Neural-network predictions for real and hypothetical materials:

PdV₂S₅ (C2/m, monoclinic)
functional: ML-DFT-r2SCAN
bulk modulus K: 44.7 GPa